{"formula": "Ta3SnO3 (tantalum tin oxide)", "sg": "C2/m", "case": "(100) surface", "xc": "ML-r2SCAN", "azimuthally averaged tensile surface stress [N/m]": 0.45}